# Predictions of a model fitted to DFT for known or invented materials

| formula | functional | remark | mass density [g/cm3] |
|---|---|---|---|
| amorphous TiO2–Nb2O5–ZrO2 (78.4 mol% TiO2, 17 mol% Nb2O5, 4.7 mol% ZrO2) | ML-r²SCAN+rVV10 | a learned potential made the glass | 4.22 |
| amorphous Si0.93Mg0.07O0.81N0.75 | ML-r²SCAN+rVV10 | a learned potential made the glass | 2.74 |
| amorphous SnO2–ZnO–Ga2O3 (43.8 mol% SnO2, 37.9 mol% ZnO, 18.3 mol% Ga2O3) | ML-r²SCAN+rVV10 | a learned potential made the glass | 5.98 |
| Co43B34Cr23 glass | ML-r2SCAN meta-GGA | a learned potential made the glass | 7.34 |
| Co68Ta18B14 glass | ML-r2SCAN meta-GGA | a learned potential made the glass | 10.97 |
| amorphous Pb55Bi32Ta7Fe6 oxide | ML-r²SCAN+rVV10 | a learned potential made the glass | 8.16 |
| amorphous Si0.78B0.22O0.81N0.72 | ML-r²SCAN+rVV10 | a learned potential made the glass | 2.51 |
| amorphous Sr41Mg29Ni30 oxide | ML-r²SCAN+rVV10 | a learned potential made the glass | 4.35 |